Note: every value here is a machine-learned estimate of the named method's result; none was calculated or measured. Some random noise has been added.

[ML-predicted r2SCAN] The relaxed work of separation (impurity left on the energetically preferred surface) for the Pd(001)-on-bixbyite-type Y2O3(110) interface carrying a sheet density of 2.5e14 P atoms per cm² (remark: not checked against measurements) is 1.2 J/m².
What does ML-predicted r2SCAN+rVV10 give for the relaxed adhesion energy (work per area to split the interface, minimized over which surface keeps the impurity) of the Pt(111)/CeO2(111) (fluorite structure) interface with N at an areal density of 6.7 nm^-2 (remark: this method failed a lab check: a work of adhesion's change between two substrates)? 0.88 J/m².
The binding energy (cost of moving the two defects far apart, all species neutral) that ML-predicted HSE06 assigns to a pair of adjacent defects in SiGe (F-43m) comprising Ni on the Ge sublattice and one Pt atom in place of a host Ge atom is about 0.1 eV.
The ML-predicted r2SCAN number for the interface segregation energy (referenced to the dopant inside the semiconductor, negative if the best interface site attracts it) of one S atom in place of a host Si atom at the interface that Si(001) forms with PtGe (remark: an idealized interface) is -1.69 eV.
The ML-predicted HSE06 complex binding energy (sum of the two neutral formation energies minus that of the neutral pair) for the 1NN complex of interstitial Co with an interstitial Mo atom in Ge is 0.9 eV.
Within ML-predicted HSE06, the binding energy (energy released when two neutral defects form a neutral pair) for the first-neighbour pair formed by the N-on-Se substitution and the Ta_W substitutional defect in monolayer WSe2 comes to 0.9 eV.
In this work, the film-substrate work of separation (including relaxation, with the impurity remaining on the surface where it is more stable) for Bi(0001)/N-ended TaN(10-12) (tungsten carbide structure) with 1.3e15 Si atoms per square centimetre between film and substrate (remark: this method has passed no lab check, and failed one on pairs that react) at the ML-predicted r2SCAN+rVV10 level is about 0.8 J/m².
Our ML-predicted HSE06 estimate of the neutral-state binding energy for monolayer MoS2 containing a single La atom replacing Mo and a vacancy on the Mo sublattice as nearest neighbours is 1.46 eV.
The entry for one Nb atom in place of a host Ga atom adjacent to a vacancy left by a missing Ga atom in β-Ga2O3 (remark: all defects neutral) records the ML-predicted HSE06 defect-pair binding energy as about 5.6 eV.
